Estimates from a network trained on simulations for real and hypothetical materials.

According to ML-r2SCAN+rVV10, the 1L WSi2N4/dicalcium nitride interface has an unrelaxed work of separation W_sep of 0.77 J/m².
According to ML-r2SCAN+rVV10, the 1L germanium selenide/nickel disilicide (111) interface has an unrelaxed work of separation W_sep of 1.09 J/m².
At the ML-r2SCAN+rVV10 level, the 1L WSi2N4/vanadium diselenide interface shows an unrelaxed work of separation W_sep of 0.31 J/m².
At the ML-r2SCAN+rVV10 level, the 1L molybdenum ditelluride/gold(111) interface shows an unrelaxed work of separation W_sep of 0.77 J/m².
At the ML-r2SCAN+rVV10 level, the 1L tin diselenide/nickel disilicide (111) interface shows an unrelaxed work of separation W_sep of 0.91 J/m².
At the ML-r2SCAN+rVV10 level, the 1L platinum disulfide/magnesium(0001) interface shows an unrelaxed work of separation W_sep of 2.00 J/m².
According to ML-r2SCAN+rVV10, the 1L phosphorene/iridium(111) interface has an unrelaxed work of separation W_sep of 3.42 J/m².
At the ML-r2SCAN+rVV10 level, the 1L antimony telluride/silver(100) interface shows an unrelaxed work of separation W_sep of 0.85 J/m².
According to ML-r2SCAN+rVV10, the 1L MoSSe (S side down)/gallium(010) interface has an unrelaxed work of separation W_sep of 0.52 J/m².
According to ML-r2SCAN+rVV10, the 1L gallium selenide/yttrium(0001) interface has an unrelaxed work of separation W_sep of 4.73 J/m².
According to ML-r2SCAN+rVV10, monolayer MoSSe (S side down) on Al(100) has an unrelaxed work of separation W_sep of 0.49 J/m².
At the ML-r2SCAN+rVV10 level, monolayer MoSe2 on NbC(100) shows an unrelaxed work of separation W_sep of 0.67 J/m².
At the ML-r2SCAN+rVV10 level, the 1L zirconium nitride chloride/rhenium(0001) interface shows an unrelaxed work of separation W_sep of 0.45 J/m².
According to ML-r2SCAN+rVV10, monolayer BiOI on NiSi2(111) has an unrelaxed work of separation W_sep of 0.28 J/m².
At the ML-r2SCAN+rVV10 level, the 1L indium monoselenide/iridium(110) interface shows an unrelaxed work of separation W_sep of 2.06 J/m².
At the ML-r2SCAN+rVV10 level, the 1L α-In2Se3 (octahedral indium down)/titanium(10-11) interface shows an unrelaxed work of separation W_sep of 6.54 J/m².
According to ML-r2SCAN+rVV10, the 1L zirconium disulfide/rhodium(111) interface has an unrelaxed work of separation W_sep of 1.92 J/m².
At the ML-r2SCAN+rVV10 level, the 1L platinum disulfide/hafnium nitride (100) interface shows an unrelaxed work of separation W_sep of 2.63 J/m².
At the ML-r2SCAN+rVV10 level, the 1L zirconium nitride chloride/zinc(0001) interface shows an unrelaxed work of separation W_sep of 0.31 J/m².
At the ML-r2SCAN+rVV10 level, monolayer SnSe on Td-MoTe2 shows an unrelaxed work of separation W_sep of 0.36 J/m².
At the ML-r2SCAN+rVV10 level, the 1L germanium selenide/Cu3Au(111) interface shows an unrelaxed work of separation W_sep of 1.06 J/m².
According to ML-r2SCAN+rVV10, the 1L hafnium disulfide/gold(100) interface has an unrelaxed work of separation W_sep of 0.63 J/m².
At the ML-r2SCAN+rVV10 level, the 1L titanium trisulfide/1T-TaSe2 interface shows an unrelaxed work of separation W_sep of 0.30 J/m².